Output of a DFT surrogate for known or invented materials (not simulated directly).

[ML-r2SCAN+rVV10] amorphous Al39Hf39Ba22 oxide (remark: a learned potential made the glass): Young's modulus = 96 GPa
[ML-r2SCAN+rVV10] amorphous SiLaTiOx (Si:La:Ti = 82:11:7) (remark: a learned potential made the glass): Young's modulus = 63 GPa
[ML-DFT (r2SCAN)] amorphous Fe–Co–Ta–B (36 at.% Fe, 29 at.% Co, 10 at.% Ta and 25 at.% B) (remark: a learned potential made the glass; the modulus is about 15% above a fully relaxed glass's): Young's modulus = 193 GPa
[ML-DFT (r2SCAN)] amorphous Fe–Zr–N (70 at.% Fe, 18 at.% Zr and 12 at.% N) (remark: a learned potential made the glass; the modulus is about 15% above a fully relaxed glass's): Young's modulus = 131 GPa
[ML-r2SCAN+rVV10] amorphous Zr64Al19Hf17 oxide (remark: a learned potential made the glass): Young's modulus = 144 GPa
[ML-r2SCAN+rVV10] amorphous Si0.45Hf0.33Li0.22Ox (remark: a learned potential made the glass): Young's modulus = 88 GPa
[ML-r2SCAN+rVV10] amorphous yttrium aluminum oxide (Al/(Y+Al) = 0.31) (remark: a learned potential made the glass): Young's modulus = 116 GPa
[ML-r2SCAN+rVV10] amorphous Ni52Zr31Al17 oxide (remark: a learned potential made the glass): Young's modulus = 126 GPa
[ML-r2SCAN+rVV10] amorphous Zn oxynitride with 68% N (remark: a learned potential made the glass): Young's modulus = 87 GPa
[ML-DFT (r2SCAN)] amorphous Co–Ta (61 at.% Co and 39 at.% Ta) (remark: a learned potential made the glass; the modulus is about 15% above a fully relaxed glass's): Young's modulus = 166 GPa
[ML-r2SCAN+rVV10] amorphous La62P30Hf8 oxynitride with 38% N (remark: a learned potential made the glass): Young's modulus = 83 GPa
[ML-r2SCAN+rVV10] amorphous Zn66Mg30Al4 oxide (remark: a learned potential made the glass): Young's modulus = 98 GPa
[ML-r2SCAN+rVV10] amorphous lanthanum aluminum oxide (Al/(La+Al) = 0.27) (remark: a learned potential made the glass): Young's modulus = 84 GPa
[ML-r2SCAN+rVV10] amorphous silicon-carbon (68 at.% Si and 32 at.% C, 2.644 g/cc) (remark: a learned potential made the glass): Young's modulus = 190 GPa
[ML-r2SCAN+rVV10] amorphous Si0.138B0.862:H (42 at.% H, 1.976 g/cc) (remark: a learned potential made the glass): Young's modulus = 153 GPa
[ML-r2SCAN+rVV10] amorphous Si0.294C0.353N0.353:H (15 at.% H, 2.864 g/cc) (remark: a learned potential made the glass): Young's modulus = 263 GPa
[ML-r2SCAN+rVV10] amorphous indium aluminum oxide (Al/(In+Al) = 0.47) (remark: a learned potential made the glass): Young's modulus = 122 GPa
[ML-r2SCAN+rVV10] amorphous Si0.66N0.34:H (6 at.% H, 2.503 g/cc) (remark: a learned potential made the glass): Young's modulus = 149 GPa
[ML-DFT (r2SCAN)] amorphous Ni–La–B (61 at.% Ni, 30 at.% La and 9 at.% B) (remark: a learned potential made the glass; the modulus is about 15% above a fully relaxed glass's): Young's modulus = 56 GPa
[ML-DFT (r2SCAN)] amorphous W67Ta27Ni6 (remark: a learned potential made the glass; the modulus is about 15% above a fully relaxed glass's): Young's modulus = 198 GPa
[ML-r2SCAN+rVV10] amorphous Ba44In29Ag27 oxide (remark: a learned potential made the glass): Young's modulus = 49.8 GPa
[ML-r2SCAN+rVV10] amorphous Hf41Zr35Si24 oxynitride with 6% N (remark: a learned potential made the glass): Young's modulus = 125 GPa
[ML-r2SCAN+rVV10] amorphous Si-B-Ge-O-N (cation ratio Si:B:Ge = 73:17:10, N/(N+O) = 0.5) (remark: a learned potential made the glass): Young's modulus = 137 GPa
[ML-r2SCAN+rVV10] amorphous Zr0.65Ta0.18Sr0.17Ox (remark: a learned potential made the glass): Young's modulus = 111 GPa
[ML-r2SCAN+rVV10] amorphous Si-Mg-O-N (cation ratio Si:Mg = 84:16, N/(N+O) = 0.83) (remark: a learned potential made the glass): Young's modulus = 214 GPa
[ML-r2SCAN+rVV10] amorphous In–Ge–Se (14 at.% In, 47 at.% Ge and 39 at.% Se) (remark: a learned potential made the glass): Young's modulus = 43.9 GPa
[ML-r2SCAN+rVV10] amorphous Sn0.59Ga0.26Si0.15Ox (remark: a learned potential made the glass): Young's modulus = 116 GPa
[ML-r2SCAN+rVV10] amorphous Ta0.7Si0.21Al0.09Ox (remark: a learned potential made the glass): Young's modulus = 83 GPa
[ML-r2SCAN+rVV10] amorphous Ga42Y38B20 oxynitride with 50% N (remark: a learned potential made the glass): Young's modulus = 108 GPa
[ML-r2SCAN+rVV10] amorphous Si82Al13Ta5 oxynitride with 21% N (remark: a learned potential made the glass): Young's modulus = 103 GPa
[ML-r2SCAN+rVV10] amorphous Fe–Si–H (16 at.% Fe, 77 at.% Si and 7 at.% H, 2.265 g/cc) (remark: a learned potential made the glass): Young's modulus = 121 GPa
[ML-r2SCAN+rVV10] amorphous Hf62Zr24Te14 oxide (remark: a learned potential made the glass): Young's modulus = 124 GPa